Estimated by a model fitted to DFT

Within surrogate r²SCAN, Sc_i migration in bulk 2H-MoS2 (q = +3) is found to have a migration barrier of 1.31 eV.
Co migration by the interstitial mechanism in GaAs (space group F-43m) (zinc-blende, charge 0) was studied in estimated r²SCAN, where its migration barrier equals 0.27 eV.